{"formula": "Al1 Ti6 Zn1", "sg": "Fm-3m, cubic", "xc": "ML-r2SCAN", "plasma frequency [eV]": 2.73}
{"formula": "Zn0.125Cd0.875Se/In0.4375Al0.5625As heterostructure grown on InP(001)", "xc": "ML-HSE06 + SOC", "remark": "this method failed a lab check", "hole barrier from the first layer into the second [eV]": -0.50}